{"formula": "YB6(110)/ZnSiN2(010)", "xc": "ML-r2SCAN+rVV10 with HSE06 band edges", "remark": "this method failed a lab check", "electron barrier height [eV]": 2.2}
{"formula": "Cu(100)/Cu2GeSe3(010)", "xc": "ML-r2SCAN+rVV10 with HSE06 band edges", "remark": "this method failed a lab check", "electron barrier height [eV]": 0.0}
{"formula": "Fd-3m YRh2(100) on F-43m ZrCoBi(110)", "xc": "ML-r2SCAN+rVV10 with HSE06 band edges", "remark": "this method failed a lab check", "electron barrier height [eV]": 0.7}
{"formula": "hexagonal NbN(10-10)/AlSb(100)", "xc": "ML-r2SCAN+rVV10 with HSE06 band edges", "remark": "this method failed a lab check", "electron barrier height [eV]": 1.2}
{"formula": "Ti(0001)/Sc2S3(001)", "xc": "ML-r2SCAN+rVV10 with HSE06 band edges", "remark": "this method failed a lab check", "electron barrier height [eV]": 0.1}
{"formula": "Nb(110)/GaSe(0001) (P63/mmc)", "xc": "ML-r2SCAN+rVV10 with HSE06 band edges", "remark": "this method failed a lab check", "electron barrier height [eV]": 1.2}
{"formula": "ScPd3(110)/ScNiBi(110)", "xc": "ML-r2SCAN+rVV10 with HSE06 band edges", "remark": "this method failed a lab check", "electron barrier height [eV]": 0.3}
{"formula": "Fm-3m TiC(100) on Cmc21 Sr2Nb2O7(010)", "xc": "ML-r2SCAN+rVV10 with HSE06 band edges", "remark": "this method failed a lab check", "electron barrier height [eV]": 0.3}
{"formula": "ZrTe2(0001)/SiO2(110) (I-42d), fit 2", "xc": "ML-r2SCAN+rVV10 with HSE06 band edges", "remark": "this method failed a lab check", "electron barrier height [eV]": 3.0}
{"formula": "Pm-3m TaIr3(110) on I4/mcm CsN3(100)", "xc": "ML-r2SCAN+rVV10 with HSE06 band edges", "remark": "this method failed a lab check", "electron barrier height [eV]": 2.3}
{"formula": "Sn(101)/Ba3P2O8(0001)", "xc": "ML-r2SCAN+rVV10 with HSE06 band edges", "remark": "this method failed a lab check", "electron barrier height [eV]": 4.7}
{"formula": "Pt(111)/SrN6(001), fit 4", "xc": "ML-r2SCAN+rVV10 with HSE06 band edges", "remark": "this method failed a lab check", "electron barrier height [eV]": 2.7}
{"formula": "Pmmn Ag3Sn(100) on R3m MoS2(0001)", "xc": "ML-r2SCAN+rVV10 with HSE06 band edges", "remark": "this method failed a lab check", "electron barrier height [eV]": 0.4}
{"formula": "IrGe(001)/NaInSe2(01-12), fit 3", "xc": "ML-r2SCAN+rVV10 with HSE06 band edges", "remark": "this method failed a lab check", "electron barrier height [eV]": 0.3}
{"formula": "RuO2(100)/Ba2ZrS4(001)", "xc": "ML-r2SCAN+rVV10 with HSE06 band edges", "remark": "this method failed a lab check", "electron barrier height [eV]": 0.1}
{"formula": "PdCoO2(01-12)/BaGeO3(001)", "xc": "ML-r2SCAN+rVV10 with HSE06 band edges", "remark": "this method failed a lab check", "electron barrier height [eV]": 1.8}
{"formula": "Ti2AlN(0001)/rhombohedral Ga2O3(01-12)", "xc": "ML-r2SCAN+rVV10 with HSE06 band edges", "remark": "this method failed a lab check", "electron barrier height [eV]": 0.3}
{"formula": "Pt(111)/BaMg2Sb2(10-11)", "xc": "ML-r2SCAN+rVV10 with HSE06 band edges", "remark": "this method failed a lab check", "electron barrier height [eV]": 0.5}
{"formula": "MgPd(110)/trigonal GeO2(10-11)", "xc": "ML-r2SCAN+rVV10 with HSE06 band edges", "remark": "this method failed a lab check", "electron barrier height [eV]": 0.5}
{"formula": "Zr3Te(100)/MnO(100)", "xc": "ML-r2SCAN+rVV10 with HSE06 band edges", "remark": "this method failed a lab check", "electron barrier height [eV]": 0.8}
{"formula": "ScGe(001)/cubic GeTe(100)", "xc": "ML-r2SCAN+rVV10 with HSE06 band edges", "remark": "this method failed a lab check", "electron barrier height [eV]": 0.3}
{"formula": "P213 PdGa(111) on C2/c Pr2SiO5(10-1)", "xc": "ML-r2SCAN+rVV10 with HSE06 band edges", "remark": "this method failed a lab check; 4f levels left out", "electron barrier height [eV]": 2.4}
{"formula": "P63/mmc Tm(0001) on F-43m NbFeSb(110), fit 2", "xc": "ML-r2SCAN+rVV10 with HSE06 band edges", "remark": "this method failed a lab check; 4f levels left out", "electron barrier height [eV]": 0.6}
{"formula": "Fe3Si(111)/RbLaO2(0001)", "xc": "ML-r2SCAN+rVV10 with HSE06 band edges", "remark": "this method failed a lab check", "electron barrier height [eV]": 4.2}
{"formula": "Ag(111)/CaCN2(01-12)", "xc": "ML-r2SCAN+rVV10 with HSE06 band edges", "remark": "this method failed a lab check", "electron barrier height [eV]": 2.8}
{"formula": "Rh(111)/CdCN2(01-12)", "xc": "ML-r2SCAN+rVV10 with HSE06 band edges", "remark": "this method failed a lab check", "electron barrier height [eV]": 2.1}
{"formula": "Cu2SnTe3(101)/ScAl3N4(010) [wurtzite (11-20)]", "xc": "ML-r2SCAN+rVV10 with HSE06 band edges", "remark": "this method failed a lab check", "electron barrier height [eV]": 2.5}
{"formula": "Nb2Se(100)/La2Si2O7(011)", "xc": "ML-r2SCAN+rVV10 with HSE06 band edges", "remark": "this method failed a lab check", "electron barrier height [eV]": 3.5}
{"formula": "Bi2Ir2O7(100)/cubic C(100)", "xc": "ML-r2SCAN+rVV10 with HSE06 band edges", "remark": "this method failed a lab check", "electron barrier height [eV]": 4.2}
{"formula": "TiSe2(0001)/rhombohedral Ga2O3(01-12)", "xc": "ML-r2SCAN+rVV10 with HSE06 band edges", "remark": "this method failed a lab check", "electron barrier height [eV]": 2.3}
{"formula": "Gd2BiO2(101)/InSe(0001) (P63/mmc)", "xc": "ML-r2SCAN+rVV10 with HSE06 band edges", "remark": "this method failed a lab check; 4f levels left out", "electron barrier height [eV]": 0.0}
{"formula": "HfH2(101)/InGaAs2(100) [zincblende (110)]", "xc": "ML-r2SCAN+rVV10 with HSE06 band edges", "remark": "this method failed a lab check", "electron barrier height [eV]": -0.1}